Surrogate-model predictions

At the ML-estimated HSE level, a pair made of a Ca atom occupying a Zr lattice site and a Na atom occupying a Zr lattice site (Ca(Zr)–Na(Zr)) in ordered Hf0.5Zr0.5O2 in Pc, #7 (chemically ordered alloy) shows a complex binding energy for Ca(Zr)[−2] + Na(Zr)[−1] ⇌ (Ca(Zr)–Na(Zr))[−3] (isolated defects minus complex) of 0.21 eV.

According to surrogate HSE, a pair made of a B atom occupying an In lattice site and a F atom occupying an As lattice site (B(In)–F(As)) in CuAu-I ordered In0.5Ga0.5As (chemically ordered alloy) has a complex binding energy for B(In)[0] + F(As)[+2] ⇌ (B(In)–F(As))[+2] (isolated defects minus complex) of 0.41 eV.

At the ML-predicted HSE level, a pair made of a Cl atom occupying an O lattice site and a Ni atom occupying an Al lattice site (Cl(O)–Ni(Al)) in corundum (aluminium oxide) shows a complex binding energy for Cl(O)[+1] + Ni(Al)[0] ⇌ (Cl(O)–Ni(Al))[+1] (isolated defects minus complex) of 0.76 eV.

At the ML-estimated HSE level, Br on N's site next to Mn on Ga's site in wurtzite GaN in P63mc shows a complex binding energy for neutral defects (isolated defects minus complex) of 2.56 eV.

At the ML-HSE level, a pair made of a Be atom occupying a Mo lattice site and a Sn atom occupying a Mo lattice site (Be(Mo)–Sn(Mo)) in 2H-molybdenum(IV) sulfide shows a complex binding energy for Be(Mo)[0] + Sn(Mo)[0] ⇌ (Be(Mo)–Sn(Mo))[0] (isolated defects minus complex) of 0.67 eV.

According to estimated HSE, a pair made of a Sc atom occupying an Al lattice site and O in an interstitial position (Sc(Al)–O(i)) in AlN (aluminium nitride) has a complex binding energy for Sc(Al)[0] + O(i)[+1] ⇌ (Sc(Al)–O(i))[+1] (isolated defects minus complex) of 0.45 eV.

According to surrogate HSE, a pair made of the Si self-interstitial and vanadium in an interstitial position in Si (elemental silicon) has a complex binding energy for Si(i)[−1] + vanadium(i)[0] ⇌ (Si(i)–vanadium(i))[−1] (isolated defects minus complex) of 2.45 eV.

According to ML-predicted HSE, Fe on Al's site next to Nb on Al's site in rhombohedral LaAlO3 in R-3c has a complex binding energy for Fe(Al)[0] + Nb(Al)[+2] ⇌ (Fe(Al)–Nb(Al))[+2] (isolated defects minus complex) of 0.14 eV.